Surrogate-model predictions for real and hypothetical materials (not calculations).

Ca₂Ni₃AgSb₄ [P4̄m2] by ML-r2SCAN meta-GGA -> E_f -0.50 eV atom⁻¹
Zr4Ag [Pbcm] by ML-r2SCAN meta-GGA -> estimated band gap 0.00 eV
CuGa₂RhS₅ [P2₁/m], substitutional aluminum on the gallium site, under the most favorable growth conditions for the defect by ML-r2SCAN+rVV10 with HSE06 band edges (remark: further charges may be stable) -> formation energy (EF = Eg/2) 0.05 eV
SiGe (62.5% Ge)–SiGe (50% Ge) heterointerface, pseudomorphic on Si₀.₂₁₈₇₅Ge₀.₇₈₁₂₅(001) by ML-HSE06 + SOC (remark: this method failed a lab check) -> VBO (Si₀.₃₇₅Ge₀.₆₂₅ relative to Si₀.₅Ge₀.₅) 0.07 eV
Ra₆SrZr(BO₃)₆ [R3̄] by ML-r2SCAN meta-GGA -> hole eff. mass 9.9 m_e
amorphous HfO₂–La₂O₃–Lu₂O₃ (64.9 mol% HfO₂, 23 mol% La₂O₃, 12.2 mol% Lu₂O₃) by ML-r2SCAN+rVV10 (remark: a learned potential made the glass) -> gravimetric density 8.20 g/cm^3
fcc gold, tungsten dissolved at low concentration by ML-r2SCAN meta-GGA -> solution energy E_sol (elemental solute reference) 2.44 eV
amorphous ZrO₂–Al₂O₃–Ta₂O₅ (76.5 mol% ZrO₂, 11.7 mol% Al₂O₃, 11.7 mol% Ta₂O₅) by ML-r2SCAN with HSE06's shift (remark: a learned potential made the glass; this method failed a lab check) -> estimated optical band gap Eg from the Tauc plot 4.98 eV